| crystal | functional | remark | electron barrier [eV] |
|---|---|---|---|
| trigonal Bi(10-10) with a CsCl-type HoMg(110) overlayer | ML-r²SCAN+rVV10 with HSE06 band edges | this method failed a lab check; 4f levels left out | 0.24 |
| tetragonal Cu2ZnSnSe4(001) with an anti-ThCr2Si2-type Gd2BiO2(001) overlayer, coincidence cell 4 | ML-r²SCAN+rVV10 with HSE06 band edges | this method failed a lab check; 4f levels left out | 0.00 |